Compound  Space group  System  Functional  Remark  Result
Tl(0001)–1L arsenene interface  -  -  ML-r2SCAN+rVV10 with HSE06 band edges  this method failed a lab check  electron barrier height 0.5 eV
tetragonal CaSe(0 0 1) surface  P4122  from the bulk band edges  ML-HSE06  -  ionization potential (IP) 5.3 eV
SiB1.45C1.15N1.4 glass (mass density 3.048 g cm⁻³)  -  -  ML-r²SCAN  a learned potential made the glass  zero-frequency dielectric constant 11
orthorhombic Sr2Ta2O7  Cmcm  -  ML-r2SCANh  -  enthalpy of formation -3.3 eV per atom
orthorhombic ZnGa2O4  Imma  interstitial Ga, growth conditions most conducive to defect formation  ML-r2SCAN with HSE06 band edges  further charges may be stable  defect formation energy at mid-gap 1.3 eV
rhombohedral NaLiV4O11  R-3c  -  ML-r2SCANh  without LO-TO splitting  top zone-centre optical mode 1041 cm^-1
Cs3NaBe2F8  P-3m1  -  ML-r²SCAN  -  hole eff. mass 17 m_0
pyrochlore La2Zr2O7(110)/tetragonal MgH2(100) junction  -  -  ML-r2SCAN+rVV10 with HSE06 band edges  -  valence band offset of the film with respect to the substrate -0.4 eV
InGeSe glass (atomic ratio In:Ge:Se = 23:22:55)  -  -  ML-r2SCAN with HSE06's shift  a learned potential made the glass; this method failed a lab check  predicted Tauc optical gap 1.0 eV
tetragonal Fe8Co3Tc(1 1 3) surface  P4/mmm  -  ML-r²SCAN  -  work function 4.7 eV
monoclinic La3Gd3Al2SnO14(1 1 1) surface  P21  -  ML-r²SCAN  -  γ_surf 1.2 J m-2
monoclinic MgCdP2O7  C2  substitutional Cu impurity at the P site  ML-HSE06  further charges may be stable  charge-state transition level (+1/0) referenced to the VBM 0.5 eV
HfC in contact with ZnO(0001)  -  -  ML-r2SCAN with HSE06 band edges  this method failed a lab check  electron barrier height -0.4 eV
CuPd(110)/Al-ended Ti2AlC(0001) interface  -  -  ML-r2SCAN+rVV10  this method failed a lab check  work of separation 3.9 J m-2
monoclinic C4H10F2FeN2O4  C2/c  -  ML-r2SCAN+rVV10  -  predicted band gap 1.3 eV
Ca0.5Pb0.5Zr0.5Hf0.5O3/SrHfO3 on LaAlO3(001)  -  -  an ML model of a dielectric-dependent hybrid + spin-orbit coupling  this method failed a lab check  valence band offset of the first layer with respect to the second layer 1.6 eV
cubic Zn26NiO27(1 1 0) surface  F-43m  -  ML-r²SCAN  -  ionization potential (IP) 5.5 eV
GaAs/Al0.25Ga0.75P on GaP(001)  -  -  ML-HSE06 + spin-orbit coupling  this method failed a lab check  valence band offset of the first layer with respect to the second layer 0.9 eV
Ta12AlInSb2  P1  -  ML-r²SCAN  -  plasma frequency ωp 2.3 eV
tetragonal Ga2Te5(121)/cubic AlAs(110) junction  -  -  ML-r2SCAN+rVV10 with HSE06 band edges  -  valence band offset of the film with respect to the substrate 0.1 eV
orthorhombic NaRhRuO4(1 0 0) surface  Pnma  -  an ML model of the study of adsorption in HSE06 (starting from r2SCAN's structures)  -  adsorption energy E_ads of H at the HSE06 level -0.9 eV
AsTe7S2 glass  -  -  ML-r2SCAN+rVV10  a learned potential made the glass  Young's modulus of elasticity 18 GPa
Te18.9Ba13.6Ti5.3O62.1 glass  -  -  ML-r2SCAN+rVV10  a learned potential made the glass  formation energy per atom (E_form) -2.1 eV per atom
W(110)/HfC(110) interface  -  -  ML-r2SCAN+rVV10  this method failed a lab check  work of separation 5.2 J m-2
hexagonal NaCe3GeO7  P63  temp. 300 K  ML-r²SCAN  -  phonon thermal conductivity of the isotopically pure crystal 2.6 W/m-K
cubic SnHg7B14S29  Fd-3m  -  ML-r2SCAN+rVV10  -  shear modulus G 33 GPa
orthorhombic Cu9W  Cmmm  -  ML-r²SCAN  -  bulk resistivity at room temperature 13 μΩ-cm
trigonal In12Sb8Se9S10O6  P3  -  ML-r2SCAN+rVV10  -  enthalpy of formation -0.8 eV per atom
tetragonal AcNb4O6  P4/mmm  -  ML-r²SCAN  -  bulk resistivity at room temperature 32 μΩ-cm
orthorhombic AgIn3Sn2  Cmmm  -  ML-r²SCAN  -  plasma frequency ωp 7.8 eV
trigonal Mg2BeZn3As4(0001) surface  P-3m1  -  an ML model of the study of adsorption in HSE06+D4 (starting from r2SCAN's structures)  -  energy of adsorption of CO from the D4-corrected HSE06 hybrid functional -0.6 eV
rhombohedral Bi2TeS2  R-3m  neutral Te vacancy, Te-rich conditions  ML-r2SCAN+rVV10  -  formation energy E_f 2.0 eV